Surrogate-model predictions

We ran surrogate r²SCAN+rVV10 on SrTl(100) on an YCo5(10-10) substrate and found that its ideal work of separation (W_sep) is 2.72 J/m^2.
We ran surrogate r²SCAN+rVV10 on Fe(110) in contact with Sc-terminated ScB2(11−21) (remark: this method has passed no lab check, and failed one on pairs that react) and found that its separation work is 3.39 J/m^2.
We ran surrogate r²SCAN+rVV10 on BaAg5(11-21) on a Zn2PN3(100) substrate (remark: this method failed a lab check: work of separation) and found that its ideal work of separation (W_sep) is 1.19 J/m^2.
When SrTl(110) on an orthorhombic SrZrO3(010) substrate is calculated with surrogate r²SCAN+rVV10 (remark: this method failed a lab check: work of separation), the ideal work of separation (W_sep) is 1.13 J/m^2.
When Sn(101) on a TaB(010) substrate is calculated with surrogate r²SCAN+rVV10, the ideal work of separation (W_sep) is 3.38 J/m^2.
When MoP(0001) on a TaC(100) substrate is calculated with surrogate r²SCAN+rVV10, the ideal work of separation (W_sep) is 3.94 J/m^2.
When Nb4O5(100) on a hexagonal Co(0001) substrate is calculated with surrogate r²SCAN+rVV10, the ideal work of separation (W_sep) is 3.28 J/m^2.
We ran surrogate r²SCAN+rVV10 on Hf2Si(101) on a BaZrO3(100) substrate (remark: this method failed a lab check: work of separation) and found that its ideal work of separation (W_sep) is 1.98 J/m^2.